Surrogate-model predictions

ML-HSE06 predicts that the As_Si–Coᵢ complex in 4H-silicon carbide [P6₃mc] (remark: shallow levels aren't counted) has a transition level below conduction band (+2/+1) of 1.28 eV.
ML-HSE06 gives the B_Hf–Sn_Hf complex in monoclinic hafnia (remark: shallow levels aren't counted) a transition level below conduction band (-1/-3) of 1.29 eV.